# Surrogate-model predictions (not first-principles results)

Ba2Fe2O7Ti in Cc, monoclinic by ML-r²SCAN+U => predicted band gap Eg 2.75 eV
TiN (001)/YVO4 (100) stack by ML-r²SCAN+rVV10 with HSE06 band edges => n-type SBH 0.15 eV
AgMgGaS3 in C2221 by ML-DFT-HSE06 => E_form -0.95 eV/atom
Ge3ZnS4 in I-42m by ML-r²SCAN+rVV10 => mean κ_lat at 300 K with no phonon–isotope scattering (r2SCAN phonon BTE) 4.1 W/(m·K)
monolayer BiOCl contacted by Ru (10-11) by ML-r²SCAN+rVV10 with HSE06 band edges (remark: this method failed a lab check) => n-type SBH -0.31 eV
AuS4Sr5 in I4/m, tetragonal, (110) surface plane by ML-r²SCAN+rVV10 => work function φ 2.32 eV
stibiotantalite (O4SbTa), vacancy-mediated Ta self-diffusion, ion charge: 3, path: the easiest by ML-r²SCAN on a learned potential's paths => diffusion barrier 2.98 eV
Sr7VCr2Co5Pt3 in P63mc by ML-r²SCAN+rVV10 => elastic shear modulus 23.2 GPa
Cu2SSe in R3m, rhombohedral by ML-r²SCAN+rVV10 => plasma frequency 4.72 eV
monolayer PtSe2 contacted by Pt3Sn (111) by ML-r²SCAN+rVV10 with HSE06 band edges (remark: this method failed a lab check) => n-type SBH 0.95 eV
a-Si0.4Al0.31Hf0.29O1.459N0.257 by ML-DFT-r2SCAN (remark: a learned potential made the glass) => DC dielectric constant 9.6
NiPdSn4Sr2 in Amm2, orthorhombic by ML-DFT-r2SCAN => plasma frequency 4.40 eV
platinum dialuminide in P6222, hexagonal, (0001) surface plane by ML-DFT-r2SCAN => work function φ 4.31 eV
O5TbZr2 in Pbam, orthorhombic by ML-r²SCAN+U => CBM effective mass 1.91 m₀
Eu4I3ClO4 in P-42m by ML-r²SCAN+rVV10 => elastic shear modulus 22.1 GPa
Ag3NbS4 in P-43m, V on Nb's site by ML-r²SCAN+rVV10 with HSE06 band edges (remark: further charges may be stable) => transition level ε(0/1-) measured from the VBM 1.81 eV
ScB3O6 in Pca21 by ML-DD-r²SCANH with spin-orbit coupling => predicted band gap Eg 7.71 eV
S11Si4V2 in I-43m, cubic by ML-DFT-HSE06 => high-frequency dielectric constant 5.52
Y2SiO5 (11-1) [C2/c] contacted by NiGe (101) [Pnma], lattice match 2 by ML-r²SCAN+rVV10 with HSE06 band edges (remark: this method failed a lab check) => n-type SBH 2.74 eV
Cu3Se4 in R-3m, rhombohedral, Cu and Se on each other's sites, charge: 0 by ML-r²SCAN+rVV10 => energy required to interchange two atoms on nearby lattice sites 1.74 eV
La6ORh2Sn in R3, rhombohedral by ML-DFT-r2SCAN => E_form -1.10 eV/atom
Pt (111)/YOF (0001) stack by ML-r²SCAN+rVV10 with HSE06 band edges => n-type SBH 4.34 eV
Zr2AlH2 in I4/mmm by ML-DFT-r2SCAN (remark: without LO-TO splitting) => highest Γ-point phonon frequency 1020 1/cm
CeCoF6Tl in R-3m, rhombohedral by ML-DFT-HSE06 => predicted band gap Eg 4.09 eV